Rough figures, taken from calculations and perturbed at random

{"formula": "monoclinic HfO2", "sg": "P21/c", "case": "Zr on Hf's site", "xc": "approximate HSE06", "transition level above valence band (0/-1) [eV]": 6.57}
{"formula": "theta-Al2O3", "case": "(Ga(Al)–Mg(Al)) defect complex", "xc": "approximate HSE06", "binding energy (positive if they attract) (Fermi level at the valence band's top) [eV]": 0.06}
{"formula": "4H-CSi", "case": "(As(Si)–Cl(C)) defect complex", "xc": "approximate HSE06", "transition level above valence band (+2/+1) [eV]": 2.49}
{"formula": "wurtzite GaN", "sg": "P63mc", "case": "vacancy of Ga next to interstitial F", "xc": "approximate HSE06", "remark": "v_Ga–F_i(0) can rearrange into a lower defect; v_Ga–F_i can rearrange into a lower defect; F_i can rearrange into a lower defect", "binding energy (positive if they attract) (v_Ga(+1) + F_i(-1) → v_Ga–F_i(0)) [eV]": 2.63}
{"formula": "HfO4Zr", "sg": "Pc, No. 7", "case": "(Al(Zr)–Ga(Hf)) defect complex, ordered alloy phase", "xc": "approximate HSE06", "remark": "some electrons of Al_Zr–Ga_Hf(-4) may be the host's own; the host may rearrange around Al_Zr–Ga_Hf(-4); some electrons of Ga_Hf(-3) may be the host's own; the host may rearrange around Ga_Hf(-3)", "binding energy (positive if they attract) (Fermi level at the conduction band's bottom) [eV]": 0.15}
{"formula": "BN", "sg": "P6_3/mmc, No. 194", "case": "interstitial Sb diffusion, hexagonal, q = +1, unpaired electrons: 2", "xc": "approximate r2SCAN", "migration barrier (within the (0 0 1) plane) [eV]": 0.47}
{"formula": "α-quartz O2Si", "case": "(As(Si)–Zr(Si)) defect complex", "xc": "approximate HSE06", "remark": "the host may rearrange around As_Si–Zr_Si(-1)", "transition level above valence band (+1/-1) [eV]": 4.52}
{"formula": "Si-I", "case": "(Sb(Si)–Sb(Si)) defect complex", "xc": "approximate HSE06", "binding energy (positive if they attract) (Sb_Si(+1) + Sb_Si(+1) → Sb_Si–Sb_Si(+2)) [eV]": -0.61}